Machine-learning estimates, not calculations

ML-r2SCAN+rVV10 gives Cd(0001) in contact with anti-anatase-type Mo2N(001) (remark: this method has passed no lab check, and failed one on pairs that react) a W_sep of 1.85 J/m².

ML-r2SCAN+rVV10 predicts that a Fd-3m LuRh2(110)/Fm-3m Ag(110) junction has a W_sep of 3.09 J/m².

ML-r2SCAN+rVV10 predicts that Im-3m Fe(111) on P63/mmc ScTe(10-10) has a W_sep of 2.02 J/m².

ML-r2SCAN+rVV10 gives a F-43m SiC(110)/R-3m Ca2AsI(0001) junction a W_sep of 0.38 J/m².

ML-r2SCAN+rVV10 predicts that a Pbam Ru5Si3(010)/Cmcm TiSi2(021) junction has a W_sep of 4.4 J/m².

ML-r2SCAN+rVV10 predicts that a P6/mmm FeSn(20-21)/I-42d ZnCN2(110) junction (remark: this method failed a lab check: work of separation) has a W_sep of 0.5 J/m².

ML-r2SCAN+rVV10 gives a P-3m1 Sc2C(01-11)/P-3m1 CaCd2P2(10-11) junction (remark: this method failed a lab check: work of separation) a W_sep of 1.25 J/m².

ML-r2SCAN+rVV10 predicts that a Pm-3m Mg3NF3(100)/R-3m KHoS2(10-14) junction has a W_sep of 1.07 J/m².

ML-r2SCAN+rVV10 gives Mo(110) in contact with orthorhombic perovskite-type LaInO3(001) (remark: this method failed a lab check: a work of adhesion's change between two substrates) a W_sep of 2.58 J/m².

ML-r2SCAN+rVV10 predicts that Pt(001) on C-ended Ti3AlC(111) (antiperovskite structure) (remark: this method has passed no lab check, and failed one on pairs that react) has a W_sep of 5.54 J/m².

ML-r2SCAN+rVV10 gives a Fd-3m HfMo2(110)/Fm-3m Pt(111) junction a W_sep of 5.9 J/m².

ML-r2SCAN+rVV10 predicts that a P2_13 OsSi(100)/R-3m YOF(0001) junction has a W_sep of 0.7 J/m².

ML-r2SCAN+rVV10 predicts that an I4/mcm Co2B(110)/Immm RbO(011) junction (remark: this method failed a lab check: work of separation) has a W_sep of 0.53 J/m².

ML-r2SCAN+rVV10 predicts that AgMg(110) in contact with B-ended aluminium diboride-type TiB2(0001) (remark: this method has passed no lab check, and failed one on pairs that react) has a W_sep of 3.14 J/m².

ML-r2SCAN+rVV10 predicts that a P-3m1 ZrTe2(0001)/Pm-3m BaMoO3(100) junction has a W_sep of 0.96 J/m².

ML-r2SCAN+rVV10 predicts that Fm-3m HfN(100) on P42/mnm CoGa3(100) has a W_sep of 2.23 J/m².

ML-r2SCAN+rVV10 predicts that Ta(110) on TiAl-ended Ti3AlC(111) (antiperovskite structure) (remark: this method has passed no lab check, and failed one on pairs that react) has a W_sep of 4.71 J/m².

ML-r2SCAN+rVV10 predicts that a P3_121 GeO2(10-10)/P-3m1 Ba5Nb4O15(0001) junction has a W_sep of 0.99 J/m².

ML-r2SCAN+rVV10 predicts that an Immm Sr2PdO3(001)/Pnma BaH2(001) junction has a W_sep of 0.78 J/m².

ML-r2SCAN+rVV10 gives a Cmcm LaRh(010)/I-4 Zr3Te(100) junction a W_sep of 2.05 J/m².

ML-r2SCAN+rVV10 gives an I4_1/amd YSi2(101)/Cmce Ga(001) junction a W_sep of 1.59 J/m².

ML-r2SCAN+rVV10 predicts that a Cmc2_1 HfGeTe4(010)/P2_13 ZrOS(110) junction has a W_sep of 0.32 J/m².

ML-r2SCAN+rVV10 gives a P6/mmm MgB2(0001)/Fm-3m Cu(111) junction a W_sep of 3.93 J/m².

ML-r2SCAN+rVV10 gives a P-6m2 LiPd(10-10)/Pmmn Cu3Sn(001) junction a W_sep of 2.95 J/m².